Surrogate-model predictions

ML-predicted r2SCAN+rVV10 gives a film of AuSn(10-10) (P63/mmc) on NbN(10-10) (P-6m2) an ideal work of separation (W_sep) of 1.04 J m⁻².
ML-predicted r2SCAN+rVV10 predicts that a film of SrSn(111) (Cmcm) on C(100) (Fd-3m) (remark: this method failed a lab check: work of separation) has an ideal work of separation (W_sep) of 2.24 J m⁻².